Machine-learning estimates, not calculations

| crystal | space group | case | functional | remark | result |
|---|---|---|---|---|---|
| bulk 2H-MoS2 | - | substitutional Cl on the S site paired with one Al atom in place of a host Mo atom at nearest-neighbour distance | ML-estimated HSE06 | shallow levels aren't counted | ε(-1/-2) referenced to the valence band edge 0.81 eV |
| ZnS | F-43m | mobile interstitial As in charge state +1, zinc-blende | ML-HSE06 | - | hopping barrier for long-range diffusion 0.85 eV |
| germanium | - | N substituting for Ge next to an interstitial C atom | ML-HSE06 | - | binding energy (positive if they attract) (between neutral defects) 2.71 eV |
| 3C-SiC | - | In in place of one Si atom next to an O atom at an interstitial site | ML-estimated HSE06 | - | energy released by the reaction In_Si(-1) + O_i(+1) → In_Si–O_i(0) 0.71 eV |
| zinc-blende CdTe | - | Sc_Cd–V_Cd complex with charge -1 | estimated r2SCAN | - | kinetic barrier to long-range diffusion 1.22 eV |
| Si2N2O | Cmc21 | single Ag atom replacing Si immediately neighbouring one Li atom in place of a host Si atom | ML-estimated HSE06 | shallow levels aren't counted | position of the -4/-5 level above the VBM 3.81 eV |
| TiO2 | - | P(O) diffusing via V(O) with charge +1, rutile | ML-HSE06 | - | long-range migration barrier 1.73 eV |
| Ga2O3 | - | Au on interstitial sites with charge -1, β-phase | surrogate HSE06 | - | migration barrier 0.83 eV |
| HfO2 | Pca21 | K interstitial beside a vacant Hf site | ML-HSE06 | - | binding energy in the neutral charge state 6.28 eV |
| monoclinic ZrO2 | - | Lu substituting for Zr next to Re in place of one Zr atom | estimated HSE06 | shallow levels aren't counted | transition level above valence band (-1/-2) 4.94 eV |
| tetragonal SrTiO3 | I4/mcm | Zr in place of one Ti atom next to a missing Sr atom | estimated HSE06 | - | complex binding energy for total charge +1 0.19 eV |
| c-Si | - | one Li atom in an interstitial position and substitutional S on the Si site side by side | estimated HSE06 | shallow levels aren't counted | transition level above valence band (+1/0) 1.05 eV |
| BN | F-43m | substitutional K on the B sublattice paired with a F atom at an interstitial site | estimated HSE06 | - | binding energy for K_B(0) + F_i(-1) → K_B–F_i(-1) 2.31 eV |
| wurtzite AlN | P63mc | single Sn atom replacing Al as a nearest neighbour of Be occupying one Al site | surrogate HSE06 | shallow levels aren't counted | transition level above valence band (+1/0) 0.46 eV |
| β-Si3N4 | - | P substituting for Si with one Zr atom in place of a host Si atom as its nearest neighbour | surrogate HSE06 | shallow levels aren't counted | ε(+1/-1) referenced to the valence band edge 3.65 eV |
| MgO | Fm-3m | complex of a single Ti atom replacing Mg and one Cl atom in an interstitial position at nearest-neighbour separation | surrogate HSE06 | - | binding energy (positive if they attract) (between neutral defects) 1.82 eV |
| α-BeO | - | first-neighbour pair formed by the Cu_i defect and Cl substituting for O | estimated HSE06 | - | binding energy (positive if they attract) (Fermi level at the valence band's top) -1.29 eV |
| 2H-WSe2 | P63/mmc | Re at a site normally held by W in the first coordination shell of Li occupying one W site | estimated HSE06 | shallow levels aren't counted | ε(-2/-3) above the valence band maximum 1.29 eV |
| Hf0.5Zr0.5O2 in hafnia's polar orthorhombic form, with Hf and Zr in alternate (001) planes | - | Al on Zr's site next to Hf on Zr's site | surrogate HSE06 | shallow levels aren't counted | +1/0 charge-state transition energy above the VBM 0.59 eV |
| α-quartz SiO2 | - | nearest-neighbour pair of an interstitial F atom and an extra K atom between lattice sites | estimated HSE06 | - | binding energy associated with F_i(-1) + K_i(-1) → F_i–K_i(-2) -0.13 eV |
| θ-Al2O3 | - | nearest-neighbour pair of one Li atom in place of a host Al atom and one Mg atom in place of a host Al atom | surrogate HSE06 | shallow levels aren't counted | E(-2/-3) − E_VBM 2.42 eV |
| carbon (C) | Fd$\bar{3}$m, No. 227 | pair made of an Al substitutional and a vanadium substitutional | ML-HSE06 | - | binding energy (positive if they attract) (Al_C(-1) + vanadium_C(-1) → Al_C–vanadium_C(-2)) -1.67 eV |
| zinc-blende GaAs | - | O-on-As substitution directly beside Cl on the As sublattice | ML-estimated HSE06 | shallow levels aren't counted | transition level above valence band (+1/0) 1.27 eV |
| zinc-blende GaP | F-43m | first-neighbour pair formed by the O_i defect and the Nb_Ga substitutional defect | ML-HSE06 | shallow levels aren't counted | transition level for +1/0 relative to the VBM 1.06 eV |